A fitted model's guesses for materials that may not exist:

V(110) on GeO2(101) (rutile structure) / ML-r2SCAN+rVV10 with HSE06 band edges / n-type barrier height 0.37 eV
Al3Sc(111) on Si3N4(10−10) (α-silicon nitride structure) / ML-r2SCAN+rVV10 with HSE06 band edges / n-type barrier height 3.52 eV